1. W7MoSe16 (P-6m2), Re on W's site, in the growth that favours it most: ML-r²SCAN+rVV10 with HSE06 band edges (remark: further charges may be stable) formation energy (E$_F$ = E$_g$/2) 0.72 eV
2. SrCaZnP2 (Cmc21), O on P's site, in the growth that favours it most: ML-r²SCAN with HSE06 band edges (remark: further charges may be stable) formation energy (E$_F$ = E$_g$/2) 1.78 eV